# ML estimates for possibly hypothetical materials (not calculations)

At the ML model of a dielectric-dependent hybrid + spin-orbit coupling level, the interface of AgNbO3 with SrHf0.25Sn0.75O3 on a (001) SrTiO3 substrate (remark: this method failed a lab check) shows a conduction band discontinuity ΔEc (positive if higher in SrHf0.25Sn0.75O3) of 2.03 eV.
At the ML-r2SCAN meta-GGA level, V3Ru on amorphous Al2O3 (remark: a learned potential made the glass) shows a work of separation with slabs frozen at the interface geometry of 2.69 J/m2.
According to ML-r²SCAN+rVV10 with HSE06 band edges, TiO2-terminated BaTiO3(001) (cubic perovskite structure) covered by Ti(0001) has a Schottky barrier Φn of -0.11 eV.
According to ML-r²SCAN with HSE06's shift, non-crystalline B0.86Ti0.14O1.57 (remark: a learned potential made the glass; this method failed a lab check) has an estimated optical band gap Eg from the Tauc plot of 4.98 eV.